The numbers that follow are not calculations or measurements: all are machine-learned estimates of what the specified method would give. Some random noise has been added.

The surrogate r2SCAN functional places the interface segregation energy (referenced to the dopant inside the semiconductor, negative if the best interface site attracts it) for the Pt3In/Si(001) heterointerface hosting Mg on the Si sublattice (remark: an idealized interface) at about -3.0 eV.
With surrogate HSE06, the capture energy (drop in energy on adding one neutral interstitial to the neutral cluster) for a vacancy decorated with four B on adjacent substitutional sites in Ge (Fd-3m) after capturing Co at an interstitial site is 2.23 eV.
For the pair binding energy for the nearest-neighbour pair of the Li interstitial and substitutional Ta in Si (remark: all defects neutral), the surrogate HSE06 value is 1.3 eV.
Result for the interface between Au(111) and O-ended PtCoO2(0001) (delafossite structure) containing N impurities at 2.1e14 cm⁻² (remark: not checked against measurements), surrogate r2SCAN level, relaxed work of separation: 0.5 J/m2.
Modelling B substituting for Al adjacent to the Ag interstitial in α-Al2O3 with surrogate HSE06, one finds that the binding energy (drop in energy from two distant neutral defects to one neutral pair) is 3.4 eV.
Entry for Ag(111) on orthorhombic perovskite-type LaGaO3(010) with 6.6 B atoms per square nanometre between them (remark: not checked against measurements): surrogate r2SCAN work of adhesion (energy per area to part the interface into relaxed surfaces, leaving the impurity where the energy is lower) = 0.5 J/m².
